Estimated by a model fitted to DFT

InGaZnO4 in P2/m, Sn on Zn's site next to interstitial F, an ordered alloy by surrogate HSE06 => binding energy (attraction positive) for Sn_Zn(+2) + F_i(-1) → Sn_Zn–F_i(+1) 1 eV
bixbyite In2O3 in Ia-3, interstitial Co next to interstitial F by ML-estimated HSE06 => neutral complex dissociation energy 2.25 eV
cubic BAs, Si substituting for As directly beside the Cl interstitial by surrogate HSE06 => reaction energy gain for Si_As(-1) + Cl_i(-1) → Si_As–Cl_i(-2) -0.2 eV
wurtzite GaN in P63mc, complex of oxygen at a nitrogen site and a gallium interstitial by estimated HSE06 => binding energy (attraction positive) for O_N(+1) + Ga_i(+1) + e⁻ → O_N–Ga_i(+1) 0.4 eV
4H-SiC, first-neighbour pair formed by B at a site normally held by C and Ge occupying one C site by ML-predicted HSE06 => binding energy when E_F lies at the valence band's top 1.04 eV
Hf0.5Zr0.5O2 in hafnia's polar orthorhombic form, with Hf and Zr in alternate (001) planes, Lu on Hf's site next to Zn on Hf's site by estimated HSE06 => neutral complex dissociation energy 0.82 eV
theta-Al2O3, Ga substituting for Al as a nearest neighbour of a single Cl interstitial by ML-HSE06 => binding energy when E_F lies at the conduction band's bottom 0.3 eV
alpha-quartz SiO2, interstitial Cu next to interstitial Li by ML-predicted HSE06 => binding energy with the Fermi level at mid-gap -0.99 eV
zinc-blende ZnSe in F-43m, complex of arsenic at a zinc site and a Cl_Se substitution by ML-predicted HSE06 => binding energy (positive if they attract) (As_Zn(0) + Cl_Se(+1) → As_Zn–Cl_Se(+1)) 0.52 eV
monoclinic ZrO2, nearest-neighbour configuration of one K atom in an interstitial position and substitutional Mg on the Zr site by surrogate HSE06 => binding energy of the +1 complex 0.67 eV
rhombohedral LaAlO3, first-neighbour pair formed by Ca on the La sublattice and Fe on the La sublattice by ML-predicted HSE06 => defect-pair binding energy for Ca_La(-1) + Fe_La(-1) → Ca_La–Fe_La(-2) -0.03 eV
beta-Ga2O3, Hf replacing a Ga atom paired with a Cr_i interstitial by estimated HSE06 => complex binding energy, Hf_Ga(+1) + Cr_i(0) → Hf_Ga–Cr_i(+1) 0.13 eV